Neural-network predictions for known or invented materials

Q: What does ML-r²SCAN+U give for monoclinic Ca2LaMoO6 (calcium lanthanum molybdenum oxide) (P2_1/c)?
A: The elastic constant (C44) is 57.9 GPa.